bilayer AlAs was studied in ML-r²SCAN+rVV10 (remark: this method failed a lab check), where its work of adhesion equals 0.303 J m⁻².
β-Al₀.₇₅In₀.₂₅GaO₃/β-Al₀.₇₅In₀.₅Ga₀.₇₅O₃, strained to β-AlGaO₃ (001) was studied in an ML model of a dielectric-dependent hybrid+SOC (remark: this method failed a lab check), where its CBM of β-Al₀.₇₅In₀.₅Ga₀.₇₅O₃ relative to β-Al₀.₇₅In₀.₂₅GaO₃ equals -0.47 eV.
Rb₂Ni₃S₄ (rubidium nickel sulfide) in Fmmm, No. 69 was studied in ML-r2SCAN (remark: without LO-TO splitting), where its highest-frequency Γ mode without LO–TO splitting equals 374 cm-1.
NaBa₇Ta₁₆O₄₈ (sodium barium tantalum oxide) in P3̄1m, No. 162 was studied in ML-r2SCAN, where its ΔE_f equals -3.18 eV atom⁻¹.
amorphous As₄Ga₄₁Sb₂₃Te₃₂ was studied in an ML model of a learned potential, where its density equals 5.35 g cm⁻³.
La₂ZrO₅ (lanthanum zirconium oxide) in R3̄m, No. 166 was studied in ML-HSE06, where its static dielectric constant equals 30.3.
KTa₀.₂₅Nb₀.₇₅O₃/SrHfO₃, strained to SrTiO₃ (001) was studied in an ML model of a dielectric-dependent hybrid+SOC (remark: this method failed a lab check), where its CBM of SrHfO₃ relative to KTa₀.₂₅Nb₀.₇₅O₃ equals 3.02 eV.
Within ML-HSEsol, LiIn₁₆Te₇O₁₆ in Cmm2, No. 35 is found to have a ΔE_f of -1.18 eV atom⁻¹.
The (010) surface of Ta8Zn3 in C2/m was studied in ML-r2SCAN, where its work function equals 4.48 eV.
Within ML-r2SCAN, a (101̄1) slab of Y-Zr-Pt-Rh compound Y₁₀Zr₅Pt₂Rh₄ in R3m, No. 160 is found to have a surface energy γ of 1.25 J m⁻².
Within ML-r²SCAN+rVV10 with HSE06 band edges, the 1L PtSe₂/Os (0001) interface (remark: this method failed a lab check) is found to have an n-type barrier height of 1.14 eV.
NbRh₃ on Ge (111) was studied in ML-r2SCAN, where its γ_int equals 0.31 J m⁻².
Ba₀.₅Ca₀.₅HfO₃/PbSnO₃, strained to LaScO₃ (001) was studied in an ML model of a dielectric-dependent hybrid+SOC (remark: this method failed a lab check), where its VBM of Ba₀.₅Ca₀.₅HfO₃ relative to PbSnO₃ equals -0.96 eV.
The (100) surface of Mo3Pd5 in Pmm2 was studied in ML-PBEsol, where its work function equals 4.94 eV.
A (111) slab of Pd₂S (palladium sulfide) in Pnma, No. 62 was studied in ML-BEEF-vdW, on RPBE's structures, where its BEEF-vdW-computed energy of adsorption for CO equals -1.14 eV.
A (310) slab of Ca₂InGe₂ (calcium indium germanide) in P4/mbm, No. 127 was studied in ML-r2SCAN, where its surface energy γ equals 0.74 J m⁻².